Estimates, from a fitted model

Columns: ML-estimated volume per atom [Å³]; ML-estimated room-temperature thermal conductivity [W/(m K)]; ML-estimated coefficient of thermal expansion [ppm/°C]; ML-estimated formation enthalpy [eV per atom]; ML-estimated melting point [kelvin]
NaNbO6S 13.38, 2.3, 15.3, -2.18, 1143
H4KMoO6Rb 14.03, 1.1, 28.5, -1.62, 660
K3SmAl3B12S12Cl 19.76, 2.9, 16.2, -0.90, 1309
BrC6F4O2Tb 16.17, 1.9, 20.1, -1.37, 762
Cr3F14K5 14.65, 1.9, 26.2, -3.11, 1236
Cl6KOs 26.6, 1.0, 32.0, -1.08, 555
Cs2Ge6O16Zn3 (space group P-1, triclinic) 15.75, 2.3, 9.8, -1.98, 1366
As3O6Sb 16.01, 1.7, 27.7, -1.38, 681
AsF4Li 14.10, 1.3, 34.6, -2.49, 420
Br6H16O8SrZn2 13.76, 1.0, 27.8, -1.20, 536
RbZnPS4 25.9, 1.3, 22.2, -0.92, 960
Cs4Mn6Te3O24 15.30, 1.9, 12.6, -1.78, 1286
InS2 22.3, 2.4, 10.4, -0.58, 1121
LiMg0.35Ga0.147Al0.003Co0.5O2 9.02, 4.1, 12.9, -2.03, 1389
Cs4FePNO4F 21.5, 0.8, 22.1, -2.05, 979
Ag2Ca2O3 (space group I213) 16.00, 3.2, 10.5, -1.90, 1553